Surrogate-model predictions

monoclinic HfO$_2$, Lu$_{Hf}$-Mg$_{Hf}$ complex by ML-estimated HSE (remark: shallow levels aren't counted) → transition level below conduction band (0/-1) 4.75 eV
low quartz (SiO$_2$), C$_{O}$-Li$_{i}$ complex by surrogate HSE (remark: shallow levels aren't counted) → transition level below conduction band (+2/+1) 6.52 eV